A fitted model's guesses for materials that may not exist (not simulated directly)

Task: estimate the ML-r2SCAN+rVV10 result for I-42m Cu2CdGeTe4(001) on Pn-3m Cu2O(110) (remark: this method failed a lab check).
Answer: ideal work of separation (W_sep) 1.16 J/m2

Task: estimate the ML-r2SCAN+rVV10 result for orthorhombic HfSi₂(010) on top of rhombohedral ScBO₃(101̄1) (remark: this method failed a lab check).
Answer: ideal work of separation (W_sep) 1.36 J/m2

Q: What does ML-r2SCAN+rVV10 give for L12 VRh₃(100) on top of cubic BaSnO₃(100) (remark: this method failed a lab check)?
A: The ideal work of separation (W_sep) is 3.19 J/m2.

Q: What does ML-r2SCAN+rVV10 give for cubic ZnSe(100) on top of orthorhombic YGe₃(001) (remark: this method failed a lab check)?
A: The ideal work of separation (W_sep) is 1.16 J/m2.

Task: estimate the ML-r2SCAN+rVV10 result for orthorhombic SiSe₂(110) on top of cubic ZrRu(111) (remark: this method failed a lab check).
Answer: ideal work of separation (W_sep) 1.87 J/m2

Q: What does ML-r2SCAN+rVV10 give for body-centered cubic W(110) on top of cubic RbCl(100), fit 2 (remark: this method failed a lab check)?
A: The ideal work of separation (W_sep) is 0.44 J/m2.

Q: What does ML-r2SCAN+rVV10 give for NaCl-type ThP(100) on top of cubic LaZn(111) (remark: this method failed a lab check)?
A: The ideal work of separation (W_sep) is 1.75 J/m2.

Q: What does ML-r2SCAN+rVV10 give for Ibam SiS2(010) on I4/mcm SrS2(112) (remark: this method failed a lab check)?
A: The ideal work of separation (W_sep) is 0.27 J/m2.

Q: What does ML-r2SCAN+rVV10 give for cubic YbHg(110) on top of SiO₂(110) [I4̄2d] (remark: this method failed a lab check)?
A: The ideal work of separation (W_sep) is 2.43 J/m2.

Q: What does ML-r2SCAN+rVV10 give for cubic SiGe(110) on top of cubic BaO(100) (remark: this method failed a lab check)?
A: The ideal work of separation (W_sep) is 0.79 J/m2.

Q: What does ML-r2SCAN+rVV10 give for cubic ScPdSb(110) on top of hexagonal SrAg₅(0001) (remark: this method failed a lab check)?
A: The ideal work of separation (W_sep) is 1.90 J/m2.

Q: What does ML-r2SCAN+rVV10 give for orthorhombic NiSi(111) on top of rhombohedral La₂GeI₂(0001) (remark: this method failed a lab check)?
A: The ideal work of separation (W_sep) is 0.51 J/m2.